Al(001) deposited on Hf-terminated orthorhombic perovskite-type SrHfO₃(101) | ML-r²SCAN+rVV10 with HSE06 band edges | electron injection barrier 1.9 eV
Pt3Sn(111) on CuAlO2(01−12) (delafossite structure) | ML-r²SCAN+rVV10 with HSE06 band edges | electron injection barrier 2.0 eV
V(110) deposited on γ-LiAlO2-type LiAlO₂(100) | ML-r²SCAN+rVV10 with HSE06 band edges | electron injection barrier 2.0 eV
Ni(001) deposited on BaO-terminated cubic perovskite-type BaTiO₃(001) | ML-r²SCAN+rVV10 with HSE06 band edges | electron injection barrier 1.2 eV
Zr(0001) deposited on scheelite-type BaWO₄(101) | ML-r²SCAN+rVV10 with HSE06 band edges | electron injection barrier 1.2 eV
Cu(111) on PbWO4(101) (scheelite structure) | ML-r²SCAN+rVV10 with HSE06 band edges | electron injection barrier 2.0 eV
Cr(110) deposited on ilmenite-type MgTiO₃(101̄4) | ML-r²SCAN+rVV10 with HSE06 band edges | electron injection barrier 0.8 eV
Re(0001) deposited on Al-terminated γ-LiAlO2-type LiAlO₂(101) | ML-r²SCAN+rVV10 with HSE06 band edges | electron injection barrier 3.2 eV
Mg(0001) deposited on SrO-terminated cubic perovskite-type SrTiO₃(001) | ML-r²SCAN+rVV10 with HSE06 band edges | electron injection barrier 0.2 eV
Cu(111) deposited on monazite-type LaPO₄(001) | ML-r²SCAN+rVV10 with HSE06 band edges | electron injection barrier 3.3 eV
Cd(0001) deposited on lithium niobate-type LiTaO₃(101̄0) | ML-r²SCAN+rVV10 with HSE06 band edges | electron injection barrier 0.9 eV
CuAu(101) on SiC(110) (zinc blende structure) | ML-r²SCAN+rVV10 with HSE06 band edges | electron injection barrier 0.7 eV